These calculated values have been blurred a little, so none is exact.

The approximate r2SCAN+rVV10 with HSE06 band edges value of the valence offset (film less substrate) for a rhombohedral BaTiO$_3$(11$\bar{2}$0)/Ba$_3$As$_{14}$(010) heterostructure is about -2.2 eV.
In this work, the valence offset (film less substrate) for a ZnGeO$_3$(0001)/c-BN(111)B heterostructure at the approximate r2SCAN+rVV10 with HSE06 band edges level is about -3.37 eV.
What does approximate r2SCAN+rVV10 with HSE06 band edges give for the valence offset (film less substrate) of an In$_4$Se$_3$(010)/AlGaAs$_2$(001) [zincblende (100)] heterostructure? about -0.3 eV.
Modelling Pbca ZnSb(010) on P-4m2 InGaAs2(100) [zincblende (110)] with approximate r2SCAN+rVV10 with HSE06 band edges, one finds that the valence offset (film less substrate) is -0.04 eV.
